Estimated by a model fitted to DFT

Formula; System; Method; Pair binding energy for a Fermi level at the conduction band's bottom [eV]
m-HfO2; B on Hf's site next to S on O's site; estimated HSE06; 1.68